Estimates for ideal, clean interfaces

crystal  theory  separation work [J m-2]
Pm-3n Nb3Au(110) deposited on Im-3m Mo(100)  ML-predicted r2SCAN+rVV10  4.77